At the ML-r2SCAN, against HSE06's band edges level, Au(Ta) in YTaO₄ (yttrium tantalate) (P2/c) shows a distance of the deepest charge transition level from the closer band edge of 2.4 eV.

According to ML-HSE06+SOC, In0.5625Al0.0625Ga0.375As/CdS0.8125Se0.1875 on In0.25Ga0.75As(001) has a predicted Eg(CdS₀.₈₁₂₅Se₀.₁₈₇₅) of 1.9 eV.